Surrogate-model predictions

Pnma LaRhO3(001) on F-43m BP(110) / ML-estimated r2SCAN+rVV10 / W_sep 3.1 J/m^2
Nb2GaC(0001) (P6_3/mmc) covered by LaCu2(10-11) (P6/mmm) / ML-estimated r2SCAN+rVV10 / W_sep 3.2 J/m^2
AlO2H(100) (Pnma) covered by LaGa2(0001) (P6/mmm) / ML-estimated r2SCAN+rVV10 (remark: this method failed a lab check: work of separation) / W_sep 0.81 J/m^2
I4/mmm Y2BiO2(101) on Fm-3m Ac(111) / ML-estimated r2SCAN+rVV10 / W_sep 1.88 J/m^2